| Crystal | Symmetry | Theory | Universal anisotropy index |
|---|---|---|---|
| cubic potassium calcium trifluoride | - | ML-r2SCAN | 2.7 |
| Ba7 In7 Ir6 Mg3 | Cmme, orthorhombic | ML-r2SCAN | 0.5 |
| Bi1 Ca1 Y2 | Amm2, orthorhombic | ML-r2SCAN | 0.3 |
| Cs2Hf12Te4SeS3 | Pmm2 | ML-r2SCAN+rVV10 | 2.0 |
| Au2 Ga2 Ni2 Y1 | R-3m, rhombohedral | ML-r2SCAN | 1.3 |
| arsenopyrite-type RuSbS | - | ML-r2SCAN | 0.24 |
| As1 S4 Sc1 | P-1, triclinic | ML-r2SCAN+rVV10 | 3 |
| La2YbCo3Si4Pt4 | P1 | ML-r2SCAN | 0.4 |
| Co3 In1 | Pm-3m, cubic | ML-r2SCAN | 5 |
| Al3 B1 Mg4 Mo1 Pd1 | Immm, orthorhombic | ML-r2SCAN | 0.5 |
| Sm4Al3GaS12 | Pna21 | ML-r2SCAN | 0.18 |
| Al2 Mn1 O8 W1 | I-42m, tetragonal | ML-r2SCAN+U | 0.8 |
| nickel(II) dichromate | P2_1, monoclinic | ML-r2SCAN | 1.3 |
| Ga1 Ge3 Pd4 Sr2 | P-4m2, tetragonal | ML-r2SCAN | 0.8 |
| Cr2 P4 S6 Se6 Sn1 | P-3m1, trigonal | ML-r2SCAN+rVV10 | 3 |
| Co6 Mg1 Nb1 | P4/mmm, tetragonal | ML-r2SCAN | 2.5 |
| Cu1 Fe1 Ru4 V4 W3 | P4/nmm, tetragonal | ML-r2SCAN | 0.19 |
| Ir2 K1 O16 S4 Tl1 | P2_12_12_1, orthorhombic | ML-r2SCAN | 0.6 |
| Ac2O(CN2)2 | C2/c | ML-r2SCAN | 0.7 |
| LaGa3 | I4/mmm | ML-r2SCAN | 0.28 |
| Ni1 O5 Sr4 | I-4, tetragonal | ML-r2SCAN+U | 0.6 |
| calcium chromate(V) | C2, monoclinic | ML-r2SCAN+U | 0.6 |
| Ac1 Ag1 O2 | P-42_1m, tetragonal | ML-r2SCAN | 1.9 |
| Cu6 S8 Si1 W1 | P6_3mc, hexagonal | ML-r2SCAN+rVV10 | 0.12 |
| RbCd3V3O11 | P2/c | ML-r2SCAN | 0.6 |
| In4 La10 Y16 Zn1 | Pm, monoclinic | ML-r2SCAN | 0.4 |
| PtTeSe | P3m1 | ML-r2SCAN+rVV10 | 2.8 |
| TiAl3 | I4/mmm | ML-r2SCAN | 0.22 |
| C6H24Br2N4O2 | P21/c | ML-r2SCAN+rVV10 | 1.4 |
| Mg3Fe4(PO4)6 | P-1 | ML-r2SCAN+U | 0.5 |
| ScPtCrIn | F-43m | ML-r2SCAN | 1.2 |
| Ge1 Pt2 Si1 Y1 | P4/nmm, tetragonal | ML-r2SCAN | 2.5 |